Machine-learning estimates for known or invented materials.

LiBaCe$_{2}$(CO$_{3}$)$_{4}$F in No. 194
functional: ML-hybrid DFT (HSE06)
linear birefringence: 0.177

magnesium titanium selenide (MgTiSe$_{4}$) in No. 13
functional: ML-r2SCAN, of the electrons alone, at long wavelengths
linear birefringence: 0.808

Sr5V3O13 in P63/m
functional: ML-hybrid DFT (HSE06)
linear birefringence: 0.017

Ga7InAs8 in F-43m
functional: ML-DFT (r2SCAN)
linear birefringence: 0.003